Estimates, from a fitted model

# ML-estimated forbidden gap [eV]
Ca0.06Ni0.94O3TiW0.028, 2.42
Na2C1.88Al0.12O4, 4.20
YSeCl, 3.11
Mo0.69W0.31S0.8Se1.2, 1.74
Ba5.4Sr0.6Hf5S16, 1.86
AgGa0.7In0.3Te2, 1.18
Ti2Bi8Sb2S19, 1.00
K6PrB3O9, 4.82
lithium tetraiodoaluminate, 4.61
Cs4HgSe3.68S0.32HO0.5 (space group P2_1/c), 1.77
Cs3ZnBi2Br11, 2.72
Cs7Co4O8, 2.26
Sn0.3Pb0.7S0.92, 0.75
Rb2Ga2S5, 3.04
DySn3N5, 1.68
Rb2Cd0.2Ba0.8Se2, 3.06
In0.53Ga0.3589Al0.0111B0.1As, 0.83
In0.75Al0.25N, 1.80
Ag2Hg3S4, 1.78
BaLa2NiSe5, 0.97
O0.02N0.98 (space group P6/mmm), 6.81
Sr0.1Zn0.9O, 3.19
BiCuOS0.65Se0.35, 0.94
Co0.0045GeMn0.0005S6Zn4, 3.12
MnC2Se2O2, 3.00
SrHg3S1.84Se0.16Cl4, 2.69
Er6Ti7NiS6O18, 1.56
Ba0.05Cd0.95Te, 1.58
Bi0.51Sb1.49Te2S, 0.33
Cu1.4Ag0.6ZnSnS4, 1.50
TiSe1.8S0.2, 0.07
Ba3Sn0.93Bi2.07Se8, 0.83